Within ML-r²SCAN+rVV10, TiN (001) on YF₃ (001) (remark: this method failed a lab check) is found to have a work of separation of 0.95 J/m².
As migration by the interstitial mechanism in Sr5Sn2As6 in Pbam (path: the easiest) was studied in ML-r²SCAN+rVV10 on a learned potential's paths, where its migration barrier equals 0.78 eV.
trigonal CsZr₂As₃ in P3̄m1, trigonal was studied in ML-r²SCAN+D4, where its shear modulus equals 34.7 GPa.
triclinic In₂SnSe₅ in P1, triclinic was studied in ML-r²SCAN, where its electronic permittivity by r2SCAN equals 6.60.
Within ML-DD-RSH-CAM with spin-orbit coupling, tetragonal Na₂LiTaTe₄ in P4̄2m, tetragonal is found to have an estimated band gap of 3.04 eV.
A neutral O vacancy in Ba7Ta8O24 in I4/mmm (O-rich) was studied in ML-r²SCAN, where its defect formation energy equals 6.87 eV.
Within ML-r²SCAN+rVV10, an Ag (111) contact to 1L PtS₂ is found to have a unrelaxed work of separation of 0.89 J/m².
Within an ML model of a dielectric-dependent hybrid + SOC, β-Al0.75In0.5Ga0.75O3/β-AlGaO3 on β-Ga2O3(010) (remark: this method failed a lab check) is found to have a hole barrier from the first layer into the second of 0.05 eV.
tetragonal Ba₂Zn₅Cr₄MoO₂₁ in I4̄, tetragonal was studied in ML-r²SCAN, where its electronic permittivity equals 4.40.
an a-Ti₀.₉Si₀.₁O₂ gate dielectric on 3C-SiC was studied in ML-r²SCAN with hybrid band edges (remark: a learned potential made the glass; this method failed a lab check), where its electron barrier equals 0.89 eV.
Within ML-HSE06 on a learned potential's paths, Ni migration by the vacancy mechanism in NiWO4 in P2/c (charge: 2, path: the easiest) is found to have a migration barrier of 1.83 eV.
Within ML-r²SCAN with HSE06 band edges, MgLa on a N-terminated diamond (100) substrate (remark: this method failed a lab check) is found to have an electron barrier of 3.58 eV.
a (1̄13)-oriented triclinic C₈H₁₇N₅O₂ surface in P1̄, triclinic (from the bulk band edges) was studied in ML-HSE, where its ionization potential equals 6.31 eV.
the tetragonal SrWO₄ (001)/orthorhombic BiVO₄ (010) heterojunction was studied in ML-r²SCAN+rVV10 with HSE06 band edges, where its valence offset (film less substrate) equals -0.66 eV.
Terbium on the barium site in orthorhombic BaSrTeO₅ in Pnma, orthorhombic was studied in ML-r²SCAN with HSE06 band edges (remark: further charges may be stable; 4f levels left out), where its transition level above valence band (+1/0) equals 3.40 eV.
hexagonal V₂MnOs₃ in P6₃/mmc, hexagonal was studied in ML-r²SCAN, where its estimated band gap equals 0.00 eV.